Compound, Space group, Case, Theory, Remark, Result
CoIr2Se5, Cmcm, -, ML-r2SCAN+rVV10, -, Drude plasma frequency 1.5 eV
"film of orthorhombic BiNbO4(010) on hexagonal PtSn(10-11), lattice match 3", -, -, ML-r2SCAN+rVV10, this method failed a lab check, ideal work of separation (W_sep) 1.1 J m⁻²
C4MgTa2Y3, C2/c, -, ML-r²SCAN, without LO-TO splitting, highest optical phonon frequency at Γ 699 1/cm
Cu10LiS11Ta3Te4Tm, P1, -, ML-r²SCAN, 4f levels left out, estimated electronic band gap 0.0 eV
FeTi3, P4/mmm, -, ML-GGA-PBEsol, -, room-temperature resistivity 39 uOhm cm
silver indium tungstate, P2/c, "Nb_W defect, in the growth that favours it most", ML-r2SCAN with HSE06 band edges, further charges may be stable, energy of defect formation with the Fermi level at the gap centre 0.7 eV
Ga(010) on La2SiO5(100) (X1 oxyorthosilicate structure), -, -, ML-r2SCAN+rVV10 with HSE06 band edges, -, E_c − E_F at the interface 2.5 eV
AuPt2Y3, P4/mmm, -, ML-r²SCAN, -, estimated electronic band gap 0.0 eV
O4PbSn, P21212, -, ML-r²SCAN, -, formation energy per atom -1.4 eV per atom
MgPd2Si (112) surface, Pnma, -, ML-r²SCAN, -, WF 4.4 eV
"amorphous As-S-Si-Se (29 at.% S, 21 at.% Si and 17 at.% Se, balance As)", -, -, an ML model of a learned potential, -, mass per unit volume 2.9 g cm⁻³
SeSb2O6, Aea2, -, ML-r²SCAN, -, effective mass of a hole (m*_h) 2.0 m_0